{"formula": "monoclinic Ag4 Mo2 O9", "sg": "Cm", "xc": "ML-r2SCAN+rVV10", "heat of formation [eV/atom]": -1.2}
{"formula": "Cs2SrTaO4F", "sg": "Cmcm", "xc": "ML-hybrid DFT (HSE06)", "electronic dielectric constant": 2.7}